Fe4GeAs (space group No. 189)
functional: ML-HSE06
predicted bandgap: 0.00 eV

Pt3Sn on α-Ga2O3(0001)
functional: ML-r2SCAN with HSE06 band edges
remark: this method failed a lab check
Schottky barrier to the conduction band: 1.47 eV

TlAgBiSbF8 (space group No. 123)
functional: ML-r2SCAN+U
ΔH_f: -2.18 eV/atom

Co8SnGe7O24(010) surface (space group No. 9)
functional: ML-r2SCAN
IP: 5.40 eV

Li5Mg2N3 (space group No. 160)
functional: ML-HSE06
optical dielectric constant: 4.56

Bi–Hf–Al–Y–O glass (19.2 at.% Bi, 7.7 at.% Hf, 6.2 at.% Al, 5.4 at.% Y and 61.5 at.% O)
functional: ML-r2SCAN+rVV10
remark: a learned potential made the glass
formation energy: -2.50 eV/atom

La4CuAg8 (space group Pmm2)
functional: ML-r2SCAN
Drude plasma energy ħΩ_p: 3.30 eV

6H-SiC (000-1) with a PtGa2 overlayer
functional: ML-r2SCAN with HSE06 band edges
remark: this method failed a lab check
Schottky barrier to the conduction band: 1.22 eV